Surrogate-model predictions

cubic yttrium(III) oxide [Ia-3, cubic], iron at the yttrium position complexed with interstitial nickel by ML-HSE06 (remark: shallow levels aren't counted) → trap depth E_c − E_t (0/1−) 2.17 eV
monoclinic HfO2 [P21/c], B on Hf's site next to interstitial Co by estimated HSE06 (remark: shallow levels aren't counted) → trap depth E_c − E_t (2+/1+) 3.79 eV
HfZrO4 [Pc], Ba on Zr's site next to Fe on Zr's site, an ordered alloy by ML-predicted HSE06 (remark: shallow levels aren't counted) → trap depth E_c − E_t (2−/3−) 3.6 eV
corundum (aluminium oxide), tin at the aluminum position complexed with interstitial nickel by ML-HSE06 (remark: shallow levels aren't counted) → trap depth E_c − E_t (0/1−) 2.4 eV
alpha-quartz silicon dioxide [P3_221, trigonal], boron at the silicon position complexed with a vacancy on the silicon sublattice by surrogate HSE06 (remark: shallow levels aren't counted) → trap depth E_c − E_t (2−/3−) 2.62 eV
gallium(III) nitride, niobium at the gallium position complexed with interstitial vanadium by ML-estimated HSE06 (remark: shallow levels aren't counted) → trap depth E_c − E_t (5+/4+) 2.65 eV
tungstenite (tungsten disulphide) [P6_3/mmc, hexagonal], potassium at the tungsten position complexed with interstitial potassium by ML-predicted HSE06 (remark: shallow levels aren't counted) → trap depth E_c − E_t (0/1−) 1 eV
β-silicon nitride, beryllium at the silicon position complexed with hafnium at the silicon position by ML-HSE06 (remark: shallow levels aren't counted) → trap depth E_c − E_t (1−/2−) 4.24 eV
hafnium orthosilicate [I4_1/amd, tetragonal], magnesium at the hafnium position complexed with a vacancy on the silicon sublattice by surrogate HSE06 (remark: shallow levels aren't counted) → trap depth E_c − E_t (2−/3−) 4.29 eV
bixbyite indium sesquioxide, nitrogen at the oxygen position complexed with yttrium at the indium position by ML-estimated HSE06 (remark: shallow levels aren't counted) → trap depth E_c − E_t (0/1−) 0.56 eV
aluminum nitride, boron at the aluminum position complexed with sodium at the aluminum position by surrogate HSE06 (remark: shallow levels aren't counted) → trap depth E_c − E_t (0/1−) 4.35 eV